Machine-learning estimates, not calculations

ML-r2SCAN run on GeO2 (space group P3121), B migration by the interstitial mechanism, α-quartz, charge +1 finished: migration barrier = 1.76 eV
ML-estimated HSE06 run on zinc-blende AlAs, one I atom in place of a host As atom as a nearest neighbour of As substituting for Al finished: binding energy when E_F lies at mid-gap = 0.67 eV